These calculated values have been blurred a little, so none is exact.

The table lists the approximate HSE06 migration energy (Em) for three-dimensional transport for interstitial gold (Au_i) diffusion in bixbyite diindium trioxide (+3 charge state) as 1.95 eV.
Within approximate HSE06, the migration energy (Em) for three-dimensional transport for interstitial silicon (Si_i) diffusion in indium monophosphide (InP) (+2 charge state) comes to 1.29 eV.
Here the migration energy (Em) for three-dimensional transport for interstitial chromium (Cr_i) diffusion in cuprite red copper oxide (+1 charge state, unpaired electrons: 5) (remark: The search reached its limit of time before it had tried every likely hop, so a lower path is likelier than usual; In HSE06, in the smaller cell, the end of a hop relaxed to below the form that HSE06's barrier counts from, so that barrier may be too low by about 0.2 eV) is given by approximate r²SCAN as about 0.99 eV.
For interstitial arsenic (As_i) diffusion in hexagonal boron nitride (+1 charge state, unpaired electrons: 2), approximate HSE06 gives the Em in the (0 0 1) plane as 0.14 eV.
If you need the migration energy (Em) for three-dimensional transport for interstitial silver (Ag_i) diffusion in monoclinic zirconium(IV) oxide (+1 charge state), approximate r²SCAN gives about 2.2 eV.
According to approximate HSE06, the migration energy (Em) for three-dimensional transport for interstitial sulfur (S_i) diffusion in aluminium nitride (AlN) (neutral) equals about 0.89 eV.
